(Al2O3)0.62(Y2O3)0.29(Ta2O5)0.09 glass was studied in ML-r²SCAN+rVV10 (remark: a learned potential made the glass), where its E-modulus equals 129 GPa.
B15H39N46 glass (density 1.324 g/cm³) was studied in ML-r²SCAN+rVV10 (remark: a learned potential made the glass), where its E-modulus equals 37.7 GPa.
Within ML-r²SCAN+rVV10, Si0.62Ge0.38O0.74N0.84 glass (remark: a learned potential made the glass) is found to have an E-modulus of 139 GPa.
Within ML-r²SCAN+rVV10, (ZnO)0.505(GeO2)0.464(In2O3)0.031 glass (remark: a learned potential made the glass) is found to have an E-modulus of 80 GPa.
non-crystalline Ni69W27Al4 (at.%) was studied in ML-r2SCAN (remark: a learned potential made the glass; the modulus is about 15% above a fully relaxed glass's), where its E-modulus equals 163 GPa.
Within ML-r²SCAN+rVV10, (Ta2O5)0.342(BaO)0.389(SiO2)0.268 glass (remark: a learned potential made the glass) is found to have an E-modulus of 63 GPa.
non-crystalline Fe60Hf21Co19 (at.%) was studied in ML-r2SCAN (remark: a learned potential made the glass; the modulus is about 15% above a fully relaxed glass's), where its E-modulus equals 136 GPa.
(In2O3)0.379(ZnO)0.428(SiO2)0.193 glass was studied in ML-r²SCAN+rVV10 (remark: a learned potential made the glass), where its E-modulus equals 98 GPa.
Within ML-r²SCAN+rVV10, Sn0.94Al0.06O0.19N1.18 glass (remark: a learned potential made the glass) is found to have an E-modulus of 108 GPa.
amorphous Ga55Al37Sn8 oxide was studied in ML-r²SCAN+rVV10 (remark: a learned potential made the glass), where its E-modulus equals 134 GPa.
Ge43Sb20Te20S17 glass (at.%) was studied in ML-r²SCAN+rVV10 (remark: a learned potential made the glass), where its E-modulus equals 35.4 GPa.
Ge37Te34Se29 glass (at.%) was studied in ML-r²SCAN+rVV10 (remark: a learned potential made the glass), where its E-modulus equals 21.4 GPa.